A fitted model's guesses for known or invented materials (not simulated directly)

| Crystal | Symmetry | Theory | Result |
|---|---|---|---|
| ThCu3 | Pmmn | ML-DFT-r2SCAN | bulk modulus 109 GPa |
| cubic CeGa3 | Pm-3m | ML-DFT-r2SCAN | phonon-limited resistivity at 300 K 22.3 μΩ cm |